According to ML-r²SCAN, the amorphous SiO2/HfO2 interface with 10.9×10¹⁴ tungsten atoms per cm² added as an oxide layer (remark: a learned potential made the glass; this method failed a lab check; the HfO2 is largely crystalline) has a shift in threshold voltage of -0.22 V.
According to ML-r²SCAN, a Zr12Sc5Al4In2Fe2(0001) slab (P-3m1, no. 164) has a NH3 adsorption energy (r2SCAN) of -1.3 eV.
At the ML-r2SCAN with HSE06 band edges level, ScB2 on Ga2AsP(001) (remark: this method failed a lab check) shows a Schottky barrier Φn of 0.8 eV.
At the ML-r²SCAN level, a dilute Ga solute in Te (Im-3m, no. 229) shows a heat of solution with respect to the pure elemental solute of -0.5 eV.
At the ML-r²SCAN level, WMo2Ga (C2/m) shows an estimated energy band gap of 0.0 eV.
At the ML-r²SCAN level, Gd14Ti14PdO51 (Cmmm, no. 65) (remark: without LO-TO splitting) shows a highest optical phonon frequency at Γ of 810 1/cm.
According to ML-HSE06 on a learned potential's paths, Mg vacancy (V_Mg) diffusion in LiMgGaP2 (P-1, no. 2) (ion charge: 2, path: the easiest) has a diffusion barrier of 0.8 eV.
At the ML-r²SCAN level, a-TiLaSiOx (Ti:La:Si = 75:17:8) (remark: a learned potential made the glass) shows a formation energy E_f of -3.0 eV atom⁻¹.